ThFeMnSi₂ [I4̄m2]; ML-DFT (PBEsol); energy of formation: -0.61 eV per atom